Surrogate-model predictions

At the ML-r2SCAN+rVV10 level, cubic Na2Te(110) grown on cubic Dy2O3(110) shows a work of separation of 0.75 J/m².

According to ML-r2SCAN+rVV10, hexagonal Ti(10-10) grown on monoclinic SrAl4O7(110) (remark: this method failed a lab check: work of separation) has a work of separation of 2.39 J/m².

According to ML-r2SCAN+rVV10, cubic SmRh(100) grown on rhombohedral NaRhO2(10-14) (remark: this method failed a lab check: work of separation) has a work of separation of 2.98 J/m².

At the ML-r2SCAN+rVV10 level, tetragonal Pd4Se(110) grown on tetragonal Ti5Te4(110) shows a work of separation of 2.21 J/m².

According to ML-r2SCAN+rVV10, Cu(001) on top of CoO-terminated delafossite-structured PtCoO2(01−11) (remark: this method has passed no lab check, and failed one on pairs that react) has a work of separation of 2.31 J/m².

At the ML-r2SCAN+rVV10 level, R-3m Ba3P2O8(0001) on P63/mmc WSe2(0001) shows a work of separation of 0.34 J/m².

At the ML-r2SCAN+rVV10 level, Hf(0001) on Nb-ended NbB2(0001) (aluminium diboride structure) (remark: this method has passed no lab check, and failed one on pairs that react) shows a work of separation of 4.67 J/m².

At the ML-r2SCAN+rVV10 level, cubic BaF2(110) grown on rhombohedral LaAlO3(11-20) shows a work of separation of 0.92 J/m².

At the ML-r2SCAN+rVV10 level, Ccce AuSn4(010) on P4/nmm Ta2Se(001) shows a work of separation of 0.48 J/m².

At the ML-r2SCAN+rVV10 level, Pmmn Cu3Ge(001) on F-43m SiGe(110) (remark: this method failed a lab check: work of separation) shows a work of separation of 1.97 J/m².

According to ML-r2SCAN+rVV10, tetragonal InGaAs2(112) [zincblende (110)] grown on hexagonal WSe2(0001) has a work of separation of 0.28 J/m².

According to ML-r2SCAN+rVV10, Fm-3m NaCl(100) on I4/mmm Ba3In2O6(001) has a work of separation of 0.4 J/m².

At the ML-r2SCAN+rVV10 level, cubic YAg(110) grown on cubic RbH(110) (remark: this method failed a lab check: work of separation) shows a work of separation of 0.83 J/m².

At the ML-r2SCAN+rVV10 level, cubic LaRh2(111) grown on hexagonal GaN(0001)B (remark: this method failed a lab check: work of separation) shows a work of separation of 3.6 J/m².

At the ML-r2SCAN+rVV10 level, P63/mmc BaAgSb(10-10) on Pnma Sb2Se3(100) shows a work of separation of 0.69 J/m².

According to ML-r2SCAN+rVV10, cubic YRh2(110) grown on cubic TiRe(110) has a work of separation of 4.62 J/m².

At the ML-r2SCAN+rVV10 level, trigonal PtSe2(0001) grown on monoclinic TaSb2(10-1) shows a work of separation of 0.39 J/m².

According to ML-r2SCAN+rVV10, tetragonal MnAl(201) grown on monoclinic PrCuS2(001) (remark: this method failed a lab check: work of separation) has a work of separation of 1.71 J/m².

According to ML-r2SCAN+rVV10, cubic Mo3Al2C(110) grown on orthorhombic Sc2Se3(001) (remark: this method failed a lab check: work of separation) has a work of separation of 1.4 J/m².

At the ML-r2SCAN+rVV10 level, tetragonal Zr2Si(101) grown on hexagonal MoP(10-11) shows a work of separation of 3.96 J/m².

At the ML-r2SCAN+rVV10 level, tetragonal TiAlN2(001) [rock salt (100)] grown on orthorhombic YGe(111) shows a work of separation of 1.78 J/m².

According to ML-r2SCAN+rVV10, tetragonal SmSF(001) grown on cubic LiF(100) has a work of separation of 0.36 J/m².

At the ML-r2SCAN+rVV10 level, orthorhombic ZrSi2(010) grown on tetragonal In(110) shows a work of separation of 1.95 J/m².

At the ML-r2SCAN+rVV10 level, C2/m TaAs2(20-1) on Fm-3m Li2S(110) (remark: this method failed a lab check: work of separation) shows a work of separation of 0.57 J/m².